| Formula | Symmetry | System | Theory | Remark | Result |
|---|---|---|---|---|---|
| orthorhombic Ca₂AgYS₄ | Fmm2 | Ca vacancy, in the growth that favours it most | ML-r²SCAN with HSE06 band edges | further charges may be stable | formation energy with the Fermi level at midgap 0.1 eV |
| amorphous Hf–Ta–La–O (27.6 at.% Hf, 3.9 at.% Ta, 1.3 at.% La and 67.1 at.% O) | - | - | ML-r²SCAN | a learned potential made the glass | low-frequency dielectric constant 20 |
| Sr3Ca2Ag4 | C2/m | - | ML-r²SCAN | - | formation energy -0.2 eV/atom |
| orthorhombic AgZnInTe₃ | C222 | - | ML-r²SCAN | - | formation energy -0.4 eV/atom |
| InAlAs₂(110)/PdGa interface | - | - | ML-r²SCAN with HSE06 band edges | this method failed a lab check | electron injection barrier 0.6 eV |
| hexagonal AgNiO₂ (10-11) | P6₃/mmc | - | ML-r²SCAN | - | work function φ 4.8 eV |
| hexagonal Ho₅Mo | P6mm | - | ML-r²SCAN+rVV10 | 4f levels left out | estimated energy gap 0.0 eV |
| 3C-Ag(110)/cubic CoSi₂(111) | - | - | ML-r²SCAN+rVV10 | this method failed a lab check | work of interfacial separation 2.2 J/m^2 |
| Fm-3m CaF2(110) on F-43m BeSe(110) | - | - | ML-r²SCAN+rVV10 | this method failed a lab check | work of interfacial separation 1.0 J/m^2 |
| InAs/In₀.₁₂₅Al₀.₈₇₅As₀.₃₁₂₅Sb₀.₆₈₇₅, strained to InAs (001) | - | - | ML-HSE06+SOC | this method failed a lab check | valence band offset Ev(first layer) − Ev(second layer) -0.1 eV |
| amorphous Mg–Si–B–O (23.9 at.% Mg, 10.3 at.% Si, 8.5 at.% B and 57.3 at.% O) | - | - | ML-r²SCAN+rVV10 | a learned potential made the glass | tensile modulus 96 GPa |
| monoclinic Rb₂Mg₂O₃ | C2/m | - | ML-r²SCAN | - | estimated energy gap 3.1 eV |
| BaBe13 | Fm-3c | - | ML-r²SCAN | - | bulk modulus B0 90 GPa |
| monoclinic SrZnV₂O₇ | P2₁/c | - | ML-r²SCAN | without LO-TO splitting | maximum zone-center phonon frequency (no LO-TO splitting) 975 cm⁻¹ |
| amorphous Ta₀.₉Si₀.₁O₂.₄₅–ML MoSe₂ interface | - | - | ML-r²SCAN with hybrid band edges | a learned potential made the glass; this method failed a lab check | conduction band offset Ec(insulator) − Ec(semiconductor) 0.6 eV |
| monoclinic PbCa₅O₆ | C2/m | Eu at the Ca position | ML-HSE | further charges may be stable | (0/+1) thermodynamic transition level above the valence band edge 2.3 eV |
| AgNb₀.₂₅Ta₀.₇₅O₃/KTaO₃, strained to SrTiO₃ (001) | - | - | an ML model of a dielectric-dependent hybrid+SOC | this method failed a lab check | valence band offset Ev(first layer) − Ev(second layer) 0.9 eV |
| orthorhombic NiSc₄Au | Pmmm | - | ML-r²SCAN | - | Drude plasma frequency 2.5 eV |
| Fe3NiPd3 | I4/mmm | - | ML-r²SCAN | - | mean linear CTE at 300 K 13 ×10⁻⁶ K⁻¹ |
| CuZn(110) bonded to Pt₂Si(100) | - | - | ML-r²SCAN+rVV10 | this method failed a lab check | work of separation (WoS) 3.0 J/m^2 |
| orthorhombic BaMgSbH (100) | Aea2 | - | ML-r²SCAN | - | VBM depth below vacuum 3.7 eV |
| amorphous Si62La33Ta5 oxide | - | - | ML-r²SCAN | a learned potential made the glass | estimated band gap Eg including band-tail states 4.4 eV |
| anticotunnite Li₂O (001) | - | from the bulk band edges | ML-r²SCAN | - | VBM depth below vacuum 4.0 eV |
| monoclinic Na₂CoC₄ | C2/m | - | ML-HSE | - | static dielectric constant κ 10 |